Approximate values: calculated results with some random noise added.

In this work, the ΔEm for 3D migration for interstitial Au diffusion in SrTiO3 (STO) (I4/mcm, tetragonal, tetragonal, q=+3) (remark: r2SCAN's barrier changed by -0.31 eV from the smaller supercell to the larger, so it may not be converged in the cell's size) at the approximate r²SCAN level is about 2.9 eV.
The table lists the approximate r²SCAN+rVV10 with HSE06 band edges barrier height ΦBp for an Ir3Ge7(110) [Im-3m]/Si2CN4(100) [Aea2] Schottky contact (remark: this method failed a lab check: a barrier's change between two metals on one substrate) as 2.4 eV.
For a system consisting of the F–F complex (F(i)–F(i)) in wurtzite gallium nitride (P6_3mc, hexagonal) (remark: the host may rearrange around F_i–F_i(+1); the host may rearrange around F_i–F_i(0)), the approximate HSE06 metastable donor level (+/0) below Ec is 0.69 eV.
The predicted binding energy of the complex for S(O)[0] + v(O)[2+] ⇌ (S(O)–v(O))[2+] (positive = bound) for S on O's site next to a vacancy of O in beta-Ga2O3 (C2/m), using approximate HSE06, is about 0.66 eV.
Using approximate r²SCAN+rVV10, we find that the work of separation for a SnO2(110) [P4_2/mnm]/ScAlCO(01-12) [R-3m] junction is about 1.3 J/m^2.
Turning to interstitial H diffusion in ZnTe (zinc telluride) (F-43m, cubic, zinc-blende, q=-1), the approximate r²SCAN ΔEm for 3D migration amounts to 1.0 eV.
Checked the approximate r²SCAN acceptor level (0/-) above Ev for the vacancy–As complex (v(Ge)–As(Si)) in zinc-blende GeSi (F-43m, cubic, an ordered alloy) (remark: As_Si–v_Ge(0) can rearrange into a lower defect; As_Si–v_Ge(-1) can rearrange into a lower defect) and got about 0.42 eV.
The table lists the approximate r²SCAN W_sep (unrelaxed) for HfPt on top of a-Al2O3 (remark: a learned potential made the glass) as 2.84 J/m^2.
For the Sn–P complex (Sn(Ge)–P(Ge)) in zinc-blende GeSi (an ordered alloy) (remark: P_Ge–Sn_Ge(+1) can rearrange into a lower defect), we find the approximate r²SCAN lowest calculated energy vs. the NN pair (charge +1, separation 5.55 Å) to be about 0.23 eV.
